Machine-learning estimates, not calculations

## β-Si3N4 in P63/m, Ba–Ta complex (Ba(Si)–Ta(Si))
ML-predicted HSE06 results
binding energy Eb (neutral pair from neutral constituents, energy cost of separating the pair): 3.28 eV

## wurtzite GaN, Te–W complex (Te(N)–W(Ga))
surrogate HSE06 results
binding energy Eb (Te(N)[+1] + W(Ga)[0] + e⁻ ⇌ (Te(N)–W(Ga))[0], energy cost of separating the pair): 0.8 eV

## diamond (C), Cl–Mn complex (Cl(i)–Mn(i))
ML-predicted HSE06 results
remark: shallow levels aren't counted
transition level ε(0/+1) measured from the VBM: 3.56 eV

## 2H-AlN, Sn–Zn complex (Sn(Al)–Zn(Al))
ML-HSE06 results
binding energy Eb (neutral pair from neutral constituents, energy cost of separating the pair): 4.39 eV

## β-Ga2O3 in C2/m, Cu–Ni complex (Cu(Ga)–Ni(i))
ML-HSE06 results
binding energy Eb (neutral pair from neutral constituents, energy cost of separating the pair): 3.81 eV

## zinc blende GaP, Zr–Mn complex (Zr(Ga)–Mn(i))
surrogate HSE06 results
binding energy Eb (Zr(Ga)[0] + Mn(i)[0] ⇌ (Zr(Ga)–Mn(i))[0], energy cost of separating the pair): 0.76 eV

## diamond cubic Si in Fd-3m, Au on Si's site next to Zn on Si's site
ML-predicted HSE06 results
binding energy Eb (Au(Si)[+1] + Zn(Si)[0] ⇌ (Au(Si)–Zn(Si))[+1], energy cost of separating the pair): 1.63 eV

## zinc-blende InP in F-43m, As on In's site next to S on P's site
ML-predicted HSE06 results
binding energy Eb (neutral pair from neutral constituents, energy cost of separating the pair): 0.71 eV

## hafnon (HfSiO4), F–Mg complex (F(O)–Mg(Si))
estimated HSE06 results
remark: shallow levels aren't counted
transition level ε(-3/-1) measured from the VBM: 6.69 eV

## monoclinic ZrO2, In–Sr complex (In(Zr)–Sr(Zr))
ML-estimated HSE06 results
remark: shallow levels aren't counted
transition level ε(-3/-1) measured from the VBM: 1.75 eV

## 3C-SiC in F-43m, Be on Si's site next to Pt on Si's site
estimated HSE06 results
remark: shallow levels aren't counted
transition level ε(0/+1) measured down from the CBM: 1.98 eV

## diamond-cubic Ge in Fd-3m, I on Ge's site next to a vacancy of Ge
ML-predicted HSE06 results
remark: shallow levels aren't counted
transition level ε(-1/0) measured from the VBM: 0.28 eV